ML-r2SCAN+rVV10 gives ScCr₃As₃ in P3m1, #156 a least unscreened plasma energy over polarisations of 1.28 eV.

ML-DFT-r2SCAN predicts that Hf₁₆Zr₈Mo₇W in Pmmn, #59 has a colour CIELAB (L*) of 78.1.

ML-DFT-r2SCAN gives Sc₆BBi in R3̄, #148 a least unscreened plasma energy over polarisations of 1.51 eV.

ML-DFT-r2SCAN gives WSi₆ in Pmmm, #47 a states at Fermi level of 0.212 per eV per atom.

ML-DFT-r2SCAN predicts that MgTi₄Te₈ in R3̄m, #166 has an elastic constant (C44) of 20.8 GPa.

ML-DFT-r2SCAN predicts that Ir3Ga2 in R-3m has a lead of parallel spins over the best other order of -2 meV per magnetic atom.

ML-DFT-r2SCAN predicts that CrRh₂Pd in R3̄m, #166 has a transverse sound speed of 3.07 km/s.

ML-r2SCAN+rVV10 shifted to the HSE06 gap gives C₂₅H₂₄AgCl₈O₃P in P1, #1 a predicted onset above band gap of 0.137 eV.

ML-DFT-r2SCAN gives Hf₃Zr₂TiO₁₂ in P2₁/m, #11 a predicted band gap with spin-orbit coupling of 3.49 eV.

ML-DFT-r2SCAN gives In4GaGePtRh4 in P3m1 a unscreened plasma energy of free electrons of 4.80 eV.

ML-DFT-r2SCAN predicts that La₂Rh₄Au₃In in P4̄m2, #115 has a states at Fermi level with spin-orbit coupling of 0.469 per eV per atom.

ML-DFT-r2SCAN predicts that Mg₂₆In₆Ag₆Sn₃ in P2₁, #4 has an interband ε2 (3 eV) of 8.5.